Machine-learning estimates for real and hypothetical materials (not calculations).

compound & space group & system & theory & remark & result \\
\hline
ZnO(0001) with a Co overlayer & - & - & ML-r2SCAN & - & interface energy E$_{int}$ 2.49 J m-2 \\
amorphous Si$_{22.7}$B$_{8.2}$Al$_{4.6}$O$_{64.5}$ & - & - & ML-r2SCAN+rVV10 & a learned potential made the glass & E 58 GPa \\
cubic SnZnMg$_{12}$La$_2$ & No. 215 & - & ML-r2SCAN & - & estimated band gap E$_g$ 0.00 eV \\
(010)-oriented orthorhombic RuSeS surface & No. 31 & - & an ML model of the study of adsorption in HSE06+D4 (starting from r2SCAN+rVV10's structures) & - & ΔE_S* (HSE06+D4) -0.03 eV \\
Ti2Cr4ZnSi & P-3m1 & - & ML-HSE06 & - & estimated band gap E$_g$ 0.00 eV \\
amorphous Si$_{20.8}$Mg$_{18.7}$Ca$_3$O$_{46}$N$_{11.5}$ & - & - & ML-r2SCAN with HSE06's shift & a learned potential made the glass; this method failed a lab check & estimated Tauc gap 5.22 eV \\
cubic NiCsF$_3$ & No. 221 & 300 K & ML-r2SCAN+U & - & κ$_L$ (isotopically pure) 4.2 W/m-K \\
orthorhombic La$_4$O$_4$SeS$_2$ & No. 38 & F$_{Se}$ & an ML model of the study of a defect (r2SCAN, against HSE06's band edges, with one trapped carrier's self-interaction removed) & further charges may be stable & defect formation energy (DFE) with E$_F$ at the center of the band gap, under defect-favoring growth conditions 0.69 eV \\
NaSnSbTe3 & C2/m & interstitial Te, in the growth that favours it most & ML-r2SCAN with HSE06 band edges & further charges may be stable & formation energy with the Fermi level at midgap 1.59 eV \\
monoclinic Hg$_5$CsI$_{11}$ & No. 12 & - & ML-r2SCAN+rVV10 & - & hole effective mass 1.66 m₀ \\
Si0.125Ge0.875/Si0.375Ge0.625 on Ge(110) & - & - & ML-HSE06+SOC & this method failed a lab check & valence band lineup (Si$_{0.125}$Ge$_{0.875}$ measured from Si$_{0.375}$Ge$_{0.625}$) 0.16 eV \\
Zn(0001)/Co2Si-structured Ni$_2$Si(101) stack & - & - & ML-r2SCAN+rVV10 & this method failed a lab check & interface separation energy 2.37 J m-2 \\
TmCuAgSn & F-43m & neutral Cu vacancy, Cu-rich & ML-r2SCAN & - & defect formation enthalpy ΔH$_f$ -0.18 eV \\
(112)-oriented tetragonal Ni$_4$BP surface & No. 123 & - & ML-r2SCAN+rVV10 & - & vacuum work function 5.07 eV \\
Ca$_3$Zn/a-ZrO$_2$ gate stack & - & - & ML-r2SCAN & a learned potential made the glass & work of adhesion W$_{ad}$ for rigid separation 3.35 J m-2 \\
Ga(010)/spinel-structured MgGa$_2$O$_4$(001) stack & - & - & ML-r2SCAN+rVV10 with HSE06 band edges & - & E$_c$ − E$_F$ at the interface 1.66 eV \\
monoclinic ordered BeSiAs$_{0.5}$P$_{1.5}$ & No. 5 & vanadium-on-Be substitution & ML-HSE06 & further charges may be stable & E(0/+) - E$_{VBM}$ 1.05 eV \\
tetragonal K$_3$BAs$_2$ & No. 136 & - & ML-r2SCAN+rVV10 & - & ΔE$_f$ -0.48 eV/atom \\
TiGa$_3$(001)/hexagonal La(0001) stack & - & - & ML-r2SCAN+rVV10 & this method failed a lab check & work of separation per unit area 2.63 J m-2 \\
tetragonal MoZr & No. 129 & - & ML-r2SCAN & - & ΔE$_f$ -0.01 eV/atom \\
FeNi$_3$(100)/CuScS$_2$(11-20) Schottky contact & - & - & ML-r2SCAN+rVV10 with HSE06 band edges & this method failed a lab check & E$_c$ − E$_F$ at the interface 0.59 eV \\
AlGaPt10Rh8 & C2 & - & ML-r2SCAN & - & bulk modulus 258 GPa \\
amorphous SiC$_{1.381}$ (density 2.469 g/cm³) & - & - & ML-r2SCAN & a learned potential made the glass & static relative permittivity 12.0 \\
SrCo3(P2O7)2 & P21/c & - & ML-r2SCAN+U & without LO-TO splitting & highest phonon wavenumber at q = 0 (without LO–TO splitting) 1218 cm^-1 \\